Estimates from a network trained on simulations

Crystal; Symmetry; System; Functional; Remark; Result
Al(110) [Fm-3m]/Ca3SnO(110) [Pm-3m] junction; -; -; ML-r2SCAN+rVV10; -; interfacial dipole 2.15 eV
CoAt2; R-3m; at 300 K; ML-r2SCAN+rVV10; -; tunnelling contribution as a percentage of thermal conductivity 2.1
PtIn2Ge; P4/mmm, No. 123; -; ML-r2SCAN; -; CIELAB lightness L* 87.0
Rb4GaPo2H18Ir3Au3; P3m1, No. 156; -; ML-r2SCAN shifted to the HSE06 gap; -; no(589 nm) 2.64
Mg2Si(110) [Fm-3m]/RbTmS2(0001) [R-3m] junction; -; -; ML-r2SCAN+rVV10; -; interfacial dipole 1.91 eV
Sc6Ti5Si2P4; I41/amd; -; ML-r2SCAN; -; C66 92.3 GPa
BaLa8Al15Pd12; Fmmm; -; ML-r2SCAN; -; volume-normalized absorption cross section of a small nanosphere in water (700–1350 nm) 5.59 μm²/μm³
ThRb2Se3; C2/m, No. 12; -; ML-r2SCAN+rVV10; -; energy separation between the two lowest conduction bands 0.17 eV
Ga2Ag2Te3S; C2, No. 5; at 300 K; ML-r2SCAN; -; frequency at 50% cumulative lattice thermal conductivity 25.1 cm⁻¹
Pd3Ni9YNdO27; C2/c, No. 15; -; ML-r2SCAN; -; specific heat cv at 298 K 0.474 J/g·K
V(110) on scheelite-structured SrMoO4(112); -; -; ML-r2SCAN+rVV10; -; interface spacing 1.00 Å
Ca8CuIn2; C2/m; -; ML-r2SCAN; -; R(450 nm) 53.6 %
La4Hf15Zr2Sc3; Pmmn; -; ML-r2SCAN; -; Young's modulus (Y) 106 GPa
Hf4N2SbAs; P-6m2, No. 187; -; ML-r2SCAN; -; bulk/shear modulus ratio 1.85
ZrCr5; C2/m, No. 12; -; ML-r2SCAN; -; Young's modulus (Y) 174 GPa
MnPd6Sb; P4/mmm; -; ML-r2SCAN; -; R(633 nm) 61.7 %
S10H8Cl2K2Co2; P21/c; -; ML-r2SCAN+rVV10; -; predicted direct band gap deformation potential ∂Eg,dir/∂ln V 0.68 eV
AgCuNb4Sc2O12; C2/c, No. 15; -; ML-r2SCAN; -; longitudinal acoustic velocity 6.45 km/s
Ga5Au3Ti2; Ibam, No. 72; -; ML-r2SCAN; -; volume-normalized absorption cross section of a small nanosphere in water (700–1350 nm) 4.28 μm²/μm³
MoMg2O5; C2, No. 5; -; ML-r2SCAN; -; ΘD from the first moment of the phonon DOS 766 K
Ru4Rh5La2; Fmmm, No. 69; -; ML-r2SCAN; -; lowest free-carrier plasma energy 3.10 eV
AlAgZn2Sr; I4mm, No. 107; -; ML-r2SCAN; -; imaginary part of the dielectric function at 633 nm 16.9
Rh3Ag16FeF28; C2/m, No. 12; -; ML-r2SCAN shifted to the HSE06 gap; -; refractive index along the c axis at 589 nm 1.97
Sn2AgPdLa; P4/mmm, No. 123; -; ML-r2SCAN; -; cohesive energy per atom 4.12 eV atom⁻¹
AlCd2AgS4; I-42m, No. 121; -; ML-r2SCAN; -; highest electromechanical coupling constant K² (thickness mode) 1.75 %
Bi2MnRuO8; Cmmm; -; ML-r2SCAN+U; -; Debye temperature (ΘD) 430 K
a-Te0.64Sb0.17Ge0.1W0.09; -; -; ML-r2SCAN+rVV10; a learned potential made the glass; average atomic coordination 3.1
CaGa7Ba2; P-4m2, No. 115; -; ML-r2SCAN; -; CIELAB lightness L* 80.4
Ba3Te2Br; C2/m; -; ML-r2SCAN+rVV10; -; density of states at the Fermi level 0.379 per eV per atom
ZnH12C8SN4O10; P1; -; ML-r2SCAN+rVV10 shifted to the HSE06 gap; -; predicted energy difference ΔE (absorption onset minus band gap) 0.068 eV
Rb4Ti2PO4F9; P21/c, No. 14; -; ML-r2SCAN shifted to the HSE06 gap; -; predicted energy difference ΔE (absorption onset minus band gap) 0.023 eV
SnCd5Mn2I2; C2/m, No. 12; -; ML-r2SCAN shifted to the HSE06 gap + SOC; -; predicted energy difference ΔE (absorption onset minus band gap) 0.274 eV